amorphous Y0.7Ga0.3O1.5 on top of single-layer WSe2
functional: ML-r2SCAN with hybrid band edges
remark: a learned potential made the glass; this method failed a lab check
conduction band step from WSe2 to Y0.7Ga0.3O1.5: 2.0 eV

amorphous Pb0.8Ti0.2O2 on top of GaN
functional: ML-r2SCAN with hybrid band edges
remark: a learned potential made the glass; this method failed a lab check
conduction band step from GaN to Pb0.8Ti0.2O2: 0.3 eV